Approximate values from a learned model for real and hypothetical materials (not calculations)

Zn2MoO5 in C2/c / ML-DFT (r2SCAN) / conduction-band density-of-states effective mass 2.25 m₀
NdRh2Al10 in Cmcm / ML-DFT (r2SCAN) / largest principal plasma frequency 3.01 eV
V5Ni2AlB5 in P4/mmm / ML-DFT (PBEsol) / abs(P(EF)) 3.0 %
V5MoAl2 in P-4m2 / ML-DFT (r2SCAN) / optical dielectric constant (real part, 633 nm) -0.3